| compound | space group | system | functional | remark | result |
|---|---|---|---|---|---|
| Hg₂MgSe₃ | Imm2 | Cl substitutional on Se (ClSe) | ML-HSE06 hybrid DFT | further charges may be stable | transition level above valence band (+1/0) 0.96 eV |
| InGaAs (87.5% In)–cadmium sulfide heterointerface, pseudomorphic on In₀.₁₈₇₅Al₀.₈₁₂₅As(001) | - | - | ML-HSE06+SOC | this method failed a lab check | hole barrier from the first layer into the second 1.54 eV |
| MgSiO₃ | C2/c | Li substitutional on Mg (LiMg) | ML-r²SCAN with HSE06 band edges | further charges may be stable | transition level above valence band (0/-1) 1.89 eV |
| AuRhLa₂ | Amm2 | - | ML-r2SCAN meta-GGA | - | bulk modulus 73 GPa |